Estimated by a model fitted to DFT

Calculations on a Si atom occupying an Al lattice site next to a B atom occupying an Al lattice site in α-aluminium oxide with surrogate HSE yield an Eb for (B_{Al}–Si_{Al})^{+} formed from B_{Al}^{0} + Si_{Al}^{+} (positive means attraction) of 0.32 eV.
With ML-HSE, we obtain for I on C's site next to interstitial C in 4H-SiC (space group P63mc) an Eb for (I_{C}–C_{i})^{-} formed from I_{C}^{0} + C_{i}^{-} (positive means attraction) of 2.72 eV.
With estimated HSE, we obtain for a Co interstitial defect next to a Zr atom occupying a Hf lattice site in monoclinic hafnium dioxide an Eb for neutral pair from neutral constituents (positive means attraction) of 0.08 eV.
Calculations on a substitutional S impurity next to a substitutional Mg impurity in diamond cubic elemental silicon (space group Fd-3m) with ML-estimated HSE yield an Eb for EF at the CBM (positive means attraction) of 1.94 eV.
With ML-predicted HSE, we obtain for a Na interstitial defect next to a Sb atom occupying a Si lattice site in low quartz (silicon(IV) oxide) an Eb for (Sb_{Si}–Na_{i})^{2-} formed from Sb_{Si}^{-} + Na_{i}^{-} (positive means attraction) of 1.06 eV.
Calculations on an Y atom occupying a Ga lattice site next to a P atom occupying a N lattice site in wurtzite gallium mononitride with ML-predicted HSE yield an Eb for (P_{N}–Y_{Ga})^{4+} formed from P_{N}^{+} + Y_{Ga}^{0} + 3 h⁺ (positive means attraction) of 0.2 eV.
With ML-estimated HSE, we obtain for As on O's site next to interstitial Ni in β-Ga2O3 (space group C2/m) an Eb for (As_{O}–Ni_{i})^{7+} formed from As_{O}^{5+} + Ni_{i}^{2+} (positive means attraction) of -2.36 eV.
Calculations on a Zr monovacancy next to a La atom occupying a Zr lattice site in baddeleyite (zirconium oxide) with ML-HSE yield an Eb for (La_{Zr}–V_{Zr})^{0} formed from La_{Zr}^{0} + V_{Zr}^{0} (positive means attraction) of 1.32 eV.